{"compound": "SrCoTl2Ge", "space_group": "Imm2", "method": "ML-DFT (r2SCAN)", "plasma frequency [eV]": 2.65}
{"compound": "MgNiRh₂", "space_group": "P4/mmm, No. 123", "method": "ML-DFT (r2SCAN)", "plasma frequency [eV]": 5.58}
{"compound": "Au₅Zn₈", "space_group": "I-43m, No. 217", "method": "ML-DFT (r2SCAN)", "plasma frequency [eV]": 5.38}
{"compound": "Ca₂Pt₂Zr₃", "space_group": "C2/m, No. 12", "method": "ML-r2SCAN+rVV10", "plasma frequency [eV]": 2.61}
{"compound": "Ni₂IrSc", "space_group": "P4/mmm, No. 123", "method": "ML-DFT (r2SCAN)", "plasma frequency [eV]": 4.82}
{"compound": "Ti₂Nb₄SnTe", "space_group": "Pmmm, No. 47", "method": "ML-r2SCAN+rVV10", "plasma frequency [eV]": 3.16}
{"compound": "Ba₇Si₃Se₂", "space_group": "Cmmm, No. 65", "method": "ML-DFT (r2SCAN)", "plasma frequency [eV]": 0.91}
{"compound": "Ca₄Sn₃Pd₆Rh₃Au", "space_group": "R3m, No. 160", "method": "ML-DFT (r2SCAN)", "plasma frequency [eV]": 3.61}
{"compound": "TiRu₅Si₄", "space_group": "P4/mmm, No. 123", "method": "ML-DFT (r2SCAN)", "plasma frequency [eV]": 4.42}
{"compound": "SrLaGa₈Ni₈Ag₈", "space_group": "I4/mmm, No. 139", "method": "ML-DFT (r2SCAN)", "plasma frequency [eV]": 4.29}
{"compound": "Fe₁₃Sn₃", "space_group": "Pm-3m, No. 221", "method": "ML-DFT (r2SCAN)", "plasma frequency [eV]": 4.94}
{"compound": "Sc₂Pt₂Ga₃Si", "space_group": "Cm, No. 8", "method": "ML-DFT (r2SCAN)", "plasma frequency [eV]": 3.61}